Machine-learning estimates, not calculations

compound & theory & remark & work of separation W$_{sep}$ [J/m²] \\
\hline
La(001) bonded to LiGaO$_2$(100) (β-NaFeO2 structure) & surrogate r2SCAN+rVV10 & this method failed a lab check: a work of adhesion's change between two substrates & 2.5 \\
orthorhombic FeAl$_3$Si$_2$(001) grown on tetragonal SrHBr(001) & surrogate r2SCAN+rVV10 & this method failed a lab check: work of separation & 0.3 \\
hexagonal Mo$_2$GaC(10$\bar{1}$2) grown on cubic SrPd$_2$(110) & surrogate r2SCAN+rVV10 & - & 2.7 \\
cubic HfB$_{12}$(100) grown on cubic LaZn(100) & surrogate r2SCAN+rVV10 & - & 3.7 \\
TaN(10$\bar{1}$0) (P$\bar{6}$m2) grown on tetragonal BaMoO$_4$(101) & surrogate r2SCAN+rVV10 & this method failed a lab check: work of separation & 0.4 \\
Ti(0001) bonded to BaWO$_4$(101) (scheelite structure) & surrogate r2SCAN+rVV10 & this method failed a lab check: a work of adhesion's change between two substrates & 1 \\
PbFCl-type LaSF(101) grown on cubic IrP$_3$(100) & surrogate r2SCAN+rVV10 & - & 1.2 \\
Fe(110) bonded to Y$_2$O$_3$(110) (bixbyite structure) & surrogate r2SCAN+rVV10 & this method failed a lab check: a work of adhesion's change between two substrates & 1.2 \\
CsCl-type TbMg(100) grown on tetragonal Mn$_2$Au(001) & surrogate r2SCAN+rVV10 & - & 2.9 \\
cubic MgAg(100) grown on hexagonal MgB$_2$(10$\bar{1}$1) & surrogate r2SCAN+rVV10 & - & 1.8 \\
tetragonal NbAs(103) grown on face-centered cubic Pd(110) & surrogate r2SCAN+rVV10 & - & 3.1 \\
hexagonal AuSn(10$\bar{1}$0) grown on TiO$_2$(100) (P4$_2$/mnm) & surrogate r2SCAN+rVV10 & this method failed a lab check: work of separation & 0.5 \\
orthorhombic SrCO$_3$(001) grown on hexagonal Sc$_2$O$_2$S(0001) & surrogate r2SCAN+rVV10 & - & 0.5 \\
cubic Laves phase NdMg$_2$(111) grown on CsCl-type ErMg(111) & surrogate r2SCAN+rVV10 & - & 2 \\
chalcopyrite CaGeN$_2$(001) grown on tetragonal CaO$_2$(001) & surrogate r2SCAN+rVV10 & - & 0.9 \\
hexagonal NbN(10$\bar{1}$2) grown on tetragonal Sn(110) & surrogate r2SCAN+rVV10 & - & 2.7 \\